formula; space group; theory; remark; predicted band gap [eV]
orthorhombic ScRhPO; Pmma; ML-DFT-HSE06; -; 0.00
stannite Cu2BeSnS4; -; ML-DD-r2SCANH with spin-orbit coupling; -; 1.10
monoclinic ErTiZn2In2; P2/m; ML-DFT-HSE06; 4f levels left out; 0.00
tetragonal gadolinium ditelluride; P4/nmm; ML-DFT-HSE06; -; 0.00
tetragonal Rb2Fe4U6S17; P4/mnc; ML-DFT-HSE06; -; 0.90
Si2HCl; P3m1; ML-G0W0 with spin-orbit coupling; -; 3.05
monoclinic Zn3MnTe4; P21/c; ML-DD-r2SCANH with spin-orbit coupling; -; 2.48
Na2ZnAgF8; R3m; ML-DFT-HSE06; -; 1.30
monoclinic SrPb2S3; C2/m; ML-DFT-HSE06; -; 2.18
rhombohedral Co3S8; R-3; ML-DFT-HSE06; -; 0.00
monoclinic FrAm2Cl8; C2/m; ML-DFT-HSE06; -; 0.00
cubic NaBaTiTaS6; F-43m; ML-DFT-HSE06; -; 0.58